Estimated by a model fitted to DFT

m-HfO2, I_O substitution next to Sc in place of one Hf atom
functional: surrogate HSE06
complex binding energy for total charge +2: 1.52 eV